Crystal & Space group & Functional & Highest longitudinal-optic (LO) polar mode frequency [cm^-1] \\
\hline
strontium metavanadate & No. 62 & ML-r2SCAN meta-GGA & 1029 \\
KBeAs & No. 129 & ML-r2SCAN meta-GGA & 526 \\
RbRhTeO6 & No. 163 & ML-r²SCAN and HSE06 & 700 \\
MgNi2HgO4 & No. 14 & ML-r2SCAN meta-GGA & 626 \\
KSrTaS4 & No. 11 & ML-r2SCAN meta-GGA & 465 \\
NiSbAsO4 & Pbam & ML-r²SCAN+U and HSE06 & 812 \\
Ba3PbO5 & No. 215 & ML-r2SCAN meta-GGA & 547 \\
mercurous molybdate & No. 61 & ML-r²SCAN+U and HSE06 & 918 \\
Ba4V4O11 & No. 6 & ML-r²SCAN+U and HSE06 & 797 \\
cesium tetrabromopalladate(II) & No. 123 & ML-r²SCAN+rVV10 and r²SCAN & 241 \\
Sr2ZnSbP & No. 11 & ML-r²SCAN and r²SCAN+rVV10 & 384 \\
Ba3ZrI10 & Cmcm & ML-r2SCAN meta-GGA & 204 \\
Au4ZrTe4 & I-42m & ML-r²SCAN+rVV10 and r²SCAN & 221 \\
CaMgCl4 & No. 88 & ML-r²SCAN and r²SCAN+rVV10 & 385 \\
Rb2Pb(NO3)2F2 & No. 141 & ML-r2SCAN meta-GGA & 1471 \\
RbHfTaP2Au2Se10 & No. 15 & ML-r²SCAN+rVV10 and r²SCAN & 449 \\
Al2GaP3 & P63mc & ML-r2SCAN meta-GGA & 488 \\
AgPO3 & R-3 & ML-r2SCAN meta-GGA & 1088 \\
cesium calcium bromide & No. 62 & ML-r²SCAN+rVV10 and r²SCAN & 247 \\
Tl2NiCl4 & No. 123 & ML-r²SCAN+rVV10 and r²SCAN & 312 \\
Hg2MnO4 & No. 15 & ML-r²SCAN and r²SCAN+rVV10 & 736 \\
BiSb3TeRu4S3 & No. 2 & ML-r2SCAN meta-GGA & 373 \\
BiMgGaS4 & No. 74 & ML-r²SCAN and r²SCAN+rVV10 & 377 \\
MgSi2Se5 & No. 20 & ML-r²SCAN and r²SCAN+rVV10 & 495 \\